Estimated by a model fitted to DFT

1. TaS2(0001)/Nb3Si2(110): ML-estimated r²SCAN+rVV10 interfacial work of separation 2.03 J/m^2